These calculated values have been blurred a little, so none is exact

approximate HSE06 hybrid DFT run on m-O2Zr, substitutional Si on the Zr site paired with substitutional N on the O site finished: transition level above valence band (+2/-1) = 1.71 eV
approximate HSE06 hybrid DFT run on AlAs, substitutional O on the As site paired with substitutional C on the As site finished: transition level above valence band (0/-2) = 1.91 eV